Properties predicted by machine learning for possibly hypothetical materials

Formula, Symmetry, Method, Remark, Result
Ti4AlC2Se, P-6m2, ML-r²SCAN, -, imaginary permittivity ε″ at 633 nm 16
CaAg(010) deposited on Ta2Ni(110), -, ML-r²SCAN+rVV10, -, work function difference (CaAg minus Ta2Ni) -1.3 eV
Y3PuTl4Bi2O11, P1, ML-r²SCAN shifted to the HSE06 gap, -, n(589 nm) 2.5
Cd3Ti2O7, I4/mmm, ML-r²SCAN shifted to the HSE06 gap, -, refractive index in the long-wavelength limit 2.3
Fe(110)/KBr(001) stack, -, ML-r²SCAN+rVV10, this method failed a lab check, angle of contact 147 deg
Ga0.5In0.5As–In0.1875Al0.8125As0.4375Sb0.5625 heterointerface on a (001) InP substrate, -, ML-HSE06 + spin-orbit coupling, -, predicted energy gap of In0.1875Al0.8125As0.4375Sb0.5625 1.4 eV
Cs3RbAu2H6, P-3m1, ML-r²SCAN+rVV10 shifted to the HSE06 gap, -, Abbe number 12
TiHfPd, P4/nmm, ML-r²SCAN, -, E_coh 5.6 eV/atom
TiMnNiSc5, I4mm, ML-r²SCAN, -, magnetic transition temperature from mean-field theory (MFT) 876 K
amorphous Ag26Te41Se33, -, ML-r²SCAN+rVV10, a learned potential made the glass, mean coordination 4
Mn9Be6Si20Ru5, P4/mmm, ML-r²SCAN, -, E_coh 4.7 eV/atom
Tl6SeS2, P31m, ML-r²SCAN+rVV10, -, VB1–VB2 splitting 0.14 eV